Machine-learning estimates, not calculations

- P-43n Ag3PO4(100) on I4mm Pb2ZrTiO6(110) [perovskite (100)]: ML-estimated r2SCAN+rVV10 work of separation 1.5 J/m²
- R-3m B6O(01-12) on I-42d CuBSe2(101): ML-estimated r2SCAN+rVV10 work of separation 1.8 J/m²
- P6₃/mmc Ru(0001)/I4̄3d Y₂C₃(110) junction: ML-estimated r2SCAN+rVV10 work of separation 2.9 J/m²
- I41/amd Mo2N(101) on P63/mmc Re(0001): ML-estimated r2SCAN+rVV10 work of separation 5.5 J/m²